At the ML-r2SCAN+rVV10 with HSE06 band edges level, YbPd(111) [Pm3̄m] deposited on HfO₂(100) [P4₂/nmc] (remark: this method failed a lab check) shows an electron injection barrier of 1.95 eV.
According to ML-r2SCAN+rVV10 with HSE06 band edges, the SnS₂ monolayer/Ti₂CCl₂ interface (remark: this method failed a lab check) has an electron injection barrier of 0.25 eV.
At the ML-r2SCAN level, MnRu on amorphous Al2O3 (remark: a learned potential made the glass; this method failed a lab check) shows a gate electrode EWF of 4.43 eV.
At the ML-r2SCAN+rVV10 level, a-(SiO₂)₀.₆₃(K₂O)₀.₃₀₁(B₂O₃)₀.₀₆₈ (remark: a learned potential made the glass) shows a density of 2.31 g/cm³.
According to ML-r2SCAN with HSE06 band edges, Sr on Ag's site in AgMg2InS4 in I-42m (in the growth that favours it most) (remark: further charges may be stable) has a formation energy with the Fermi level at midgap of 1.25 eV.
According to ML-r2SCAN, Ra₃PbOSe₄ in No. 29 has a predicted VBM–CBM gap of 1.21 eV.
At the ML-r2SCAN+D4 level, the (110) surface plane of ordered Cd₀.₈₇₅Zn₀.₁₂₅Te in No. 216 shows an ionization energy of 5.51 eV.
At the ML-r2SCAN+rVV10 level, the (100) surface plane of barium gold gallium sulfide BaAu₃GaS₄ in No. 14 shows an ionization energy of 5.07 eV.
According to ML-r2SCAN+rVV10, Na₃Sr₈FeSe₂S₉ in No. 26 has a formation energy of -2.03 eV per atom.
According to ML-HSE06 with spin–orbit coupling, an In₀.₈₁₂₅Ga₀.₁₈₇₅As/In₀.₆₈₇₅Al₀.₁₂₅Ga₀.₁₈₇₅As heterostructure on InP(001) (remark: this method failed a lab check) has a conduction band lineup (In₀.₆₈₇₅Al₀.₁₂₅Ga₀.₁₈₇₅As measured from In₀.₈₁₂₅Ga₀.₁₈₇₅As) of 0.18 eV.
According to ML-r2SCAN, Bi3W on amorphous HfO2 (remark: a learned potential made the glass) has an ideal work of separation with unrelaxed surfaces of 0.22 J m-2.
According to ML-r2SCAN, Li8AlGa4Sb3Se16 in P31c has a hole effective mass of 1.51 mₑ.